Estimates, from a fitted model

# ML-estimated a-axis lattice constant [angstroms]; ML-estimated volume modulus [gigapascals]
Ni0.96Zn0.04 (Fm-3m, No. 225) = 4.27 184
P6/mmm Zr0.034Mo0.816B1.95Si0.05 = 3.08 282
SrBrI (P4/nmm, No. 129) = 5.11 25.2
LuCo10Si2 (I4/mmm, No. 139) = 8.7 191
TmSn2Rh2 (I4/mmm, No. 139) = 4.36 125
K3La2Br9 (P63/m, No. 176) = 9.3 19.0
I-4 K5Ho4Sn3.6Cr0.4O16F = 9.7 99
V0.86Ta0.14O2 (P42/mnm, No. 136) = 4.67 217
Mg3ZnO (Pm-3m, No. 221) = 4.31 72
Li2BaS2O8 (R-3m, No. 166) = 5.17 47.5
PrBi2 (P6/mmm, No. 191) = 5.43 56
BAl0.27Ni0.73Cl3 (R-3c, No. 167) = 9.5 17.7
Zn2Ga2Se5 (P-3m1, No. 164) = 3.93 45.7
La2CuF12 (P4/nbm, No. 125) = 7.5 49.5
CdCuGe (F-43m, No. 216) = 6.01 89
BaRb6S4 (P63mc, No. 186) = 8.8 20.8
LaAg2Bi (Fm-3m, No. 225) = 7.1 63
R-3 Na8PbO6 = 6.9 57
Tm3InB (Pm-3m, No. 221) = 4.60 75
Ti6Sn27AgPb5 (P31c, No. 159) = 6.7 62
P6/mmm EuBe5 = 6.00 75
Ce0.96La0.04Os4As12 (Im-3, No. 204) = 8.7 141
antifluorite Be2Si = 5.22 105
SrAl3 (P4/mmm, No. 123) = 5.26 51
Ia-3 Fe1.942Sn0.058O3.021 = 6.9 203
Sb2Sn (Fm-3m, No. 225) = 7.0 45.8
I4mm HoGa3Cu = 4.15 89
F-43m ErCo0.92Sb0.3As0.7 = 6.9 114
P-3m1 PrGaSb2Pb = 5.20 54
Nd2Ga2I (P63/mmc, No. 194) = 4.35 57
P63/mmc MgCoPt = 4.55 140
Ia-3 In1.9Sn0.1O3 = 10.8 178